a-(MgO)₀.₅₆₂(Al₂O₃)₀.₂₃₁(SiO₂)₀.₁₈₇(La₂O₃)₀.₀₁₉ was studied in ML-r²SCAN+rVV10 (remark: a learned potential made the glass), where its ρ equals 3.10 g/cm3. a-(TeO₂)₀.₇₆(SiO₂)₀.₂₄ was studied in ML-r²SCAN+rVV10 (remark: a learned potential made the glass), where its ρ equals 4.94 g/cm3. Within ML-r²SCAN+rVV10, a-(Al₂O₃)₀.₅₃₃(B₂O₃)₀.₃₃₆(SiO₂)₀.₁₃₁ (remark: a learned potential made the glass) is found to have a ρ of 2.65 g/cm3. amorphous S84B16 oxide was studied in ML-r²SCAN+rVV10 (remark: a learned potential made the glass), where its ρ equals 2.81 g/cm3. a-Sb₅₀Te₁₅Se₁₈S₁₇ was studied in ML-r²SCAN+rVV10 (remark: a learned potential made the glass), where its ρ equals 5.32 g/cm3. a-Ge₄₅Te₂₇S₂₈ was studied in ML-r²SCAN+rVV10 (remark: a learned potential made the glass), where its ρ equals 4.54 g/cm3. a-Al₂₇Te₂₀Se₅₃ was studied in ML-r²SCAN+rVV10 (remark: a learned potential made the glass), where its ρ equals 4.38 g/cm3. a-In₉Ge₇Si₂₅Se₅₉ was studied in ML-r²SCAN+rVV10 (remark: a learned potential made the glass), where its ρ equals 3.91 g/cm3. Within ML-r²SCAN, a-W₈₆N₁₄ (remark: a learned potential made the glass) is found to have a ρ of 16.65 g/cm3. Within ML-r²SCAN+rVV10, amorphous Nb62Ta28Al10 oxynitride with 50% N (remark: a learned potential made the glass) is found to have a ρ of 6.13 g/cm3. a-Sn₁₃Sb₁₇Se₇₀ was studied in ML-r²SCAN+rVV10 (remark: a learned potential made the glass), where its ρ equals 4.99 g/cm3. amorphous Hf67Zr17Si16 oxynitride with 35% N was studied in ML-r²SCAN+rVV10 (remark: a learned potential made the glass), where its ρ equals 8.15 g/cm3. a-In₄₀Te₃₆S₂₄ was studied in ML-r²SCAN+rVV10 (remark: a learned potential made the glass), where its ρ equals 5.30 g/cm3. a-La₀.₃₇Y₀.₃₅Si₀.₂₁Nb₀.₀₇O₀.₆₇N₀.₆₇ was studied in ML-r²SCAN+rVV10 (remark: a learned potential made the glass), where its ρ equals 5.33 g/cm3. a-(HfO₂)₀.₆₉(GeO₂)₀.₁₇(SiO₂)₀.₁₄ was studied in ML-r²SCAN+rVV10 (remark: a learned potential made the glass), where its ρ equals 7.51 g/cm3. Within ML-r²SCAN+rVV10, amorphous As96Se4 oxide (remark: a learned potential made the glass) is found to have a ρ of 4.09 g/cm3. a-As₁₁Sb₁₅Se₇₄ was studied in ML-r²SCAN+rVV10 (remark: a learned potential made the glass), where its ρ equals 4.69 g/cm3. Within ML-r²SCAN+rVV10, a-Ag₂₂Nb₁₂Ge₉Te₅₇ (remark: a learned potential made the glass) is found to have a ρ of 6.55 g/cm3. a-Sr₀.₉₂Sc₀.₀₈O₀.₂₇₅N₀.₅₁ was studied in ML-r²SCAN+rVV10 (remark: a learned potential made the glass), where its ρ equals 4.03 g/cm3. Within ML-r²SCAN+rVV10, amorphous W42B35Bi23 oxide (remark: a learned potential made the glass) is found to have a ρ of 5.54 g/cm3. a-P₂₄Te₁₂Se₆₄ was studied in ML-r²SCAN+rVV10 (remark: a learned potential made the glass), where its ρ equals 4.10 g/cm3. a-(ZnO)₀.₇₂(HfO₂)₀.₂₂(SnO₂)₀.₀₆ was studied in ML-r²SCAN+rVV10 (remark: a learned potential made the glass), where its ρ equals 6.78 g/cm3. a-(MgO)₀.₇₉(HfO₂)₀.₁₇(ZrO₂)₀.₀₄ was studied in ML-r²SCAN+rVV10 (remark: a learned potential made the glass), where its ρ equals 4.66 g/cm3. amorphous Au42Si30Hf28 oxide was studied in ML-r²SCAN+rVV10 (remark: a learned potential made the glass), where its ρ equals 7.06 g/cm3.